Estimated by a model fitted to DFT

With estimated HSE06 hybrid DFT, we obtain for a defect pair of a substitutional W impurity at the Ga site and a substitutional Ca impurity at the Ga site in β-gallium oxide (#12) a binding energy (positive if they attract) (Fermi level at the host's own trapped hole's level) of 0.6 eV.

Calculations on a defect pair of a N vacancy and a substitutional F impurity at the N site in wurtzite gallium nitride (#186) with ML-estimated HSE06 hybrid DFT (remark: shallow levels aren't counted) yield a transition level above valence band (+3/+1) of 1.97 eV.

Calculations on a defect pair of interstitial Li and a substitutional Al impurity at the Si site in α-quartz silica (#154) with surrogate HSE06 hybrid DFT yield a binding energy (positive if they attract) (Al_Si(-1) + Li_i(+1) → Al_Si–Li_i(0)) of 1.28 eV.

With ML-predicted HSE06 hybrid DFT, we obtain for a defect pair of a substitutional Zn impurity at the Al site and a substitutional As impurity at the N site in w-aluminum nitride (remark: shallow levels aren't counted) a transition level above valence band (+3/+2) of 0.55 eV.

Calculations on a defect pair of a native C interstitial and a substitutional F impurity at the C site in 4H-silicon carbide with ML-HSE06 hybrid DFT yield a binding energy (positive if they attract) (F_C(+1) + C_i(-2) → F_C–C_i(-1)) of 4.81 eV.

With ML-predicted HSE06 hybrid DFT, we obtain for a defect pair of interstitial Be and a substitutional Sb impurity at the Ge site in rutile germanium dioxide a binding energy (positive if they attract) (Sb_Ge(+1) + Be_i(+2) + 2 e⁻ → Sb_Ge–Be_i(+1)) of 0.02 eV.

With surrogate HSE06 hybrid DFT, we obtain for a defect pair of a Hf vacancy and a substitutional Al impurity at the Hf site in baddeleyite-type hafnium oxide (remark: shallow levels aren't counted) a transition level above valence band (0/-1) of 1.23 eV.

With ML-HSE06 hybrid DFT, we obtain for a defect pair of a substitutional Sr impurity at the Ga site and an As-on-Ga antisite defect in zinc blende gallium arsenide (remark: shallow levels aren't counted) a transition level above valence band (+1/0) of 0.82 eV.

Calculations on Al on C's site next to interstitial N in C (Fd-3m) with estimated HSE06 hybrid DFT yield a binding energy (positive if they attract) (Al_C(-1) + N_i(0) → Al_C–N_i(-1)) of 0.69 eV.

Calculations on a defect pair of a substitutional Te impurity at the O site and a substitutional S impurity at the O site in sinoite (disilicon dinitride oxide) with ML-HSE06 hybrid DFT (remark: shallow levels aren't counted) yield a transition level below conduction band (+2/+1) of 5.73 eV.

Calculations on a defect pair of interstitial Na and a substitutional Zr impurity at the B site in cubic BN (boron nitride) (#216) with ML-predicted HSE06 hybrid DFT yield a binding energy (positive if they attract) (between neutral defects) of 2.42 eV.

With estimated HSE06 hybrid DFT, we obtain for Pt migration by the interstitial mechanism in ZnS (F-43m) (zinc-blende, charge +1) a migration barrier of 0.46 eV.

Calculations on As on Ti's site next to W on Ti's site in anatase TiO2 (I41/amd) with ML-HSE06 hybrid DFT yield a binding energy (positive if they attract) (As_Ti(+1) + W_Ti(+1) → As_Ti–W_Ti(+2)) of 0.04 eV.

With ML-estimated r2SCAN meta-GGA, we obtain for Zr interstitial migration in rhombohedral YOF (yttrium oxyfluoride) (#166) (rhombohedral, +1 charge state) a migration barrier of 1.87 eV.

Calculations on a defect pair of a substitutional Sc impurity at the Mo site and a substitutional Al impurity at the Mo site in 2H-molybdenum disulfide (#194) with surrogate HSE06 hybrid DFT (remark: shallow levels aren't counted) yield a transition level below conduction band (-1/-2) of 1.13 eV.

Calculations on a defect pair of a substitutional La impurity at the Si site and a substitutional Ge impurity at the Si site in β-silicon nitride (#176) with ML-predicted HSE06 hybrid DFT (remark: shallow levels aren't counted) yield a transition level above valence band (-1/-4) of 5.56 eV.